Machine-learning estimates, not calculations

formula	space group	system	method	remark	result
InGaZnO4	P2/m	Lu on Ga's site next to Si on In's site, an ordered alloy	estimated HSE06	-	binding energy (positive if they attract) (Lu_Ga(+1) + Si_In(+1) → Lu_Ga–Si_In(+2)) 0.22 eV
zinc-blende Si0.5Ge0.5	-	N_i–S_Si pair, ordered alloy structure	estimated HSE06	shallow levels aren't counted	transition level above valence band (+1/-1) 0.94 eV
wurtzite GaN	P63mc	C on Ga's site next to Cu on Ga's site	ML-predicted HSE06	-	binding energy (positive if they attract) (C_Ga(+1) + Cu_Ga(-1) → C_Ga–Cu_Ga(0)) 1.11 eV
ZnS	F-43m	Ag migration by the interstitial mechanism, zinc-blende, charge +2	estimated r²SCAN	-	migration barrier 0.43 eV
monoclinic HfO2	P21/c	Mo on Hf's site next to Nb on Hf's site	ML-predicted HSE06	shallow levels aren't counted	transition level above valence band (+2/+1) 3.05 eV
wurtzite ZnO	-	migration of the cobalt interstitial, q = +3	ML-estimated HSE06	-	migration barrier 1.1 eV
2H-WSe2	-	O_Se–As_W pair	surrogate HSE06	-	binding energy (positive if they attract) (As_W(-1) + O_Se(0) → As_W–O_Se(-1)) 0.16 eV
diamond cubic Si	Fd-3m	B on Si's site next to Ga on Si's site	ML-estimated HSE06	-	binding energy (positive if they attract) (between neutral defects) 0.2 eV